Rb2Ni(H2P2O7)2·2H2O (space group P-1), at 300 K by ML-r2SCAN+U => isotopically pure lattice thermal conductivity 1.03 W/(m K)
ZnAl2O4 (111) contacted by Cu (111) by ML-r2SCAN+rVV10 with HSE06 band edges (remark: this method failed a lab check) => electron barrier 3.02 eV
AlTe2SbO8 (space group Immm) by ML-r2SCAN => electronic permittivity by r2SCAN 4.45
melt-quenched amorphous La–In–O–N (40.3 at.% La, 1.7 at.% In, 48.2 at.% O and 9.9 at.% N) by ML-r2SCAN+rVV10 (remark: a learned potential made the glass) => formation energy -3.15 eV/atom